Learned estimates of DFT results for materials that may not exist (not first-principles results):

When Cl4 Ni1 Zn1 [Cmmm] (at 300 K) is calculated with ML-r2SCAN+U, the tunnelling percent of conductivity is 4.
When BaMg2(PO4)2 [R-3] (at 300 K) is calculated with ML-r2SCAN, the tunnelling percent of conductivity is 7.
When Ca10 O24 P6 W1 [P$\bar{3}$] (at 300 K) is calculated with ML-r2SCAN, the tunnelling percent of conductivity is 46.
We ran ML-r2SCAN+U on Ca1 O10 U3 [P$\bar{1}$] (at 300 K) and found that its tunnelling percent of conductivity is 18.
When Mn1 P2 S6 [R3] (at 300 K) is calculated with ML-r2SCAN+rVV10, the tunnelling percent of conductivity is 1.
When sodium tetrafluorobromate (NaBrF$_{4}$) [I4/mcm] (at 300 K) is calculated with ML-r2SCAN, the tunnelling percent of conductivity is 22.
When ZnIn2SiP4 [I-42m] (at 300 K) is calculated with ML-r2SCAN+rVV10, the tunnelling percent of conductivity is 0.
We ran ML-r2SCAN on Li2 N2 Th1 [P$\bar{3}$m1] (at 300 K) and found that its tunnelling percent of conductivity is 5.
When O16 Ti1 Zr7 [P1] (at 300 K) is calculated with ML-r2SCAN, the tunnelling percent of conductivity is 19.
We ran ML-r2SCAN+rVV10 on Ba2 Sc1 Se5 Y1 [Cmc2$_{1}$] (at 300 K) and found that its tunnelling percent of conductivity is 8.
We ran ML-r2SCAN+U on Mg1 O6 Ru1 Te1 [P$\bar{3}$1c] (at 300 K) and found that its tunnelling percent of conductivity is 3.
When scandium disilicate (Sc$_{2}$Si$_{2}$O$_{7}$) [P2$_{1}$/c] (at 300 K) is calculated with ML-r2SCAN, the tunnelling percent of conductivity is 7.
We ran ML-r2SCAN on Au1 Ba1 Cl1 F12 Sc1 Zn1 [P$\bar{1}$] (at 300 K) and found that its tunnelling percent of conductivity is 30.
We ran ML-r2SCAN on Ba4 Mn1 O12 Re2 [R$\bar{3}$m] (at 300 K) and found that its tunnelling percent of conductivity is 15.
We ran ML-r2SCAN+rVV10 on Rb2 Se3 [Cmc2$_{1}$] (at 300 K) and found that its tunnelling percent of conductivity is 14.
When Cs6SrS4 [P63mc] (at 300 K) is calculated with ML-r2SCAN+rVV10, the tunnelling percent of conductivity is 23.
We ran ML-r2SCAN on Sr9Ge4O [I4/m] (at 300 K) and found that its tunnelling percent of conductivity is 28.
When Ga1 In1 S4 Sr1 [I$\bar{4}$] (at 300 K) is calculated with ML-r2SCAN, the tunnelling percent of conductivity is 12.
We ran ML-r2SCAN on Cl1 F1 O2 S1 [Pca2$_{1}$] (at 300 K) and found that its tunnelling percent of conductivity is 20.
When La2 Ni1 S5 Zn1 [Pnma] (at 300 K) is calculated with ML-r2SCAN, the tunnelling percent of conductivity is 15.
When Ca4 Nb2 O9 [P4/m] (at 300 K) is calculated with ML-r2SCAN+U, the tunnelling percent of conductivity is 35.
We ran ML-r2SCAN+rVV10 on As1 Nb1 O5 [P2$_{1}$/c] (at 300 K) and found that its tunnelling percent of conductivity is 7.
When Ga3ZnSbS7 [P63] (at 300 K) is calculated with ML-r2SCAN, the tunnelling percent of conductivity is 15.
When Nd2MgTiSe6 [P21/c] (at 300 K) is calculated with ML-r2SCAN, the tunnelling percent of conductivity is 19.